Estimates, from a fitted model

Columns: ML-estimated longitudinal sound velocity [km/s]; ML-estimated Debye θ [K]
YGe₄.₉₈Si₀.₀₂: 4.63, 327
ZnKN₂Sb₂: 3.92, 245
CuOsSeO: 4.07, 224
dihafnium nitride (Hf₂N): 4.96, 349
Ag₂Se₀.₉₆O₀.₀₄: 3.11, 154
Zr₂Ta: 3.81, 163
Cs3SnI7: 1.87, 92.9
Gd₂CdGe₂: 4.10, 269
PrNi₂P₂: 5.7, 412
YbTa₉Nb₂: 4.06, 234
NaIn₂AuO₅: 4.82, 341
AgSnCu₂: 3.96, 248
CeIn₅P: 3.51, 194
LuNi₀.₈₈Mn₀.₁₂Sb: 4.37, 292
Ba0.92Ni4Sb7Sn5: 4.31, 268
ReW2: 5.1, 375